Approximate values: calculated results with some random noise added.

The entry for the As-B pair (As_N–B_Ga) in wurtzite gallium mononitride (P63mc) (remark: As_N–B_Ga(+4) may not be converged) records the approximate hybrid DFT (HSE06) metastable transition level (3+/4+) above Ev as 0.42 eV.
If approximate HSE06 with spin–orbit coupling is used for Se_Ge at the a-Ti0.33(Si,Ge)0.67/Si0.5Ge0.5 contact (plane 5, site 3, 1 Ge + 3 Si neighbours, sample 4), the resulting energy change on segregation from the bulk is about 0.12 eV.
[approximate DFT (r2SCAN)] The lowest obtained energy ΔE_min at 4.67 Å defect spacing and charge +2, measured from the closest-pair configuration for the F-Sb pair (F_O–Sb_Sn) in rutile tin(IV) oxide is about -0.37 eV.
As for the F-H pair (F_O–H_i) in bixbyite yttrium sesquioxide, the pairing energy for F_O¹⁻ + H_i¹⁻ -> (F_O-H_i)²⁻ (positive if bound) with approximate DFT (r2SCAN) comes out at -0.5 eV.
Q: What is the approximate PBE0 double acceptor level (2−/1−) above Ev for the Zr-Zr pair (Zr_Y–Zr_Y) in cubic yttrium sesquioxide (Ia-3)? A: 5.9 eV.
The approximate DFT (r2SCAN) lowest obtained energy ΔE_min at 3.73 Å defect spacing and charge +1, measured from the closest-pair configuration for the B-O pair (B_Ga–O_N) in wurtzite gallium mononitride (P63mc) is about 0.47 eV.
The entry for the N-W pair (N_O–W_Hf) in ordered Hf0.5Zr0.5O2 (Pc, alloy with ordered site occupancy) (remark: the host may rearrange around N_O–W_Hf(+7); N_O–W_Hf(+7) may not be converged; the host may rearrange around N_O(+5); N_O(+5) may not be converged; a level of N_O–W_Hf may be missing) records the approximate DFT (r2SCAN) pairing energy for N_O⁵⁺ + W_Hf²⁺ -> (N_O-W_Hf)⁷⁺ (positive if bound) as about -0.54 eV.
Approximate hybrid DFT (HSE06) metastable transition level (5−/4−) below Ec for Ga on Hf's site next to W on Hf's site in HfZrO4 (Pc, an ordered alloy) (remark: some electrons of Ga_Hf–W_Hf(-4) may be the host's own; a level of Ga_Hf–W_Hf may be missing): about -0.64 eV.
When GeSe on ZrNI (remark: this method failed a lab check: barrier for holes) is treated with approximate r2SCAN+rVV10 with HSE06 band edges, the Ev(ZrNI) - Ev(GeSe) is -0.3 eV.
With approximate DFT (r2SCAN), the upper limit on E_mig for 3D diffusion for P diffusing interstitially in carborundum (P63mc, 4H, q=-1) is 1.98 eV.
For In0.625Al0.1875Ga0.1875As/GaAs0.3125Sb0.6875 on InP(001), the Ec(GaAs0.3125Sb0.6875) - Ec(In0.625Al0.1875Ga0.1875As) at the approximate HSE06 with spin–orbit coupling level of theory is about 0.74 eV.
For a system consisting of C migration by the vacancy mechanism in GeO2 (P3121, α-quartz, on O's site, paired with a vacancy of O, charge -2), the approximate DFT (r2SCAN) upper limit on E_mig for 3D diffusion is 3.3 eV.
Entry for an orthorhombic NiSi(001)/tetragonal ZrO2(001) Schottky contact (remark: this method failed a lab check: a barrier's change between two metals on one substrate): approximate r2SCAN+rVV10 with HSE06 band edges ΦBn = about 2.0 eV.
The predicted metastable triple acceptor level (3−/2−) above Ev for the C-C pair (C_Al–C_O) in alpha-aluminum(III) oxide (remark: a level of C_Al–C_O may be missing), using approximate hybrid DFT (HSE06), is 5.5 eV.
The approximate hybrid DFT (HSE06) functional places the transition level (2−/0) above Ev for the Y-Y pair (Y_Hf–Y_Hf) in o-hafnium(IV) oxide (Pca21) at 0.5 eV.
If approximate hybrid DFT (HSE06) is used for La diffusing interstitially in scandium sesquioxide (Ia-3, bixbyite, q=+3), the resulting Em (3D) is 3.1 eV.
Modelling MoO3/WSi2N4 bilayer (remark: unreliable, as it has next to no gap; this method failed a lab check: barrier for holes) with approximate r2SCAN+rVV10 with HSE06 band edges, one finds that the Ev(WSi2N4) - Ev(MoO3) is 2.0 eV.
